Task: estimate the ML-r2SCAN+rVV10 and r2SCAN result for K3NaLi2Ti2As4 in P-1.
Answer: hole-polaron mass m_pol 4.4 m_e

Task: estimate the ML-r2SCAN result for Sr11Gd3Lu4Rh3O26 in R-3c.
Answer: hole-polaron mass m_pol 9.0 m_e

Q: What does ML-r2SCAN+rVV10 and r2SCAN give for ErSeCl in Pnma?
A: The hole-polaron mass m_pol is 1.24 m_e.

Task: estimate the ML-r2SCAN+rVV10 and r2SCAN result for FrCs3Mg4Sb4 in P-6m2.
Answer: hole-polaron mass m_pol 0.97 m_e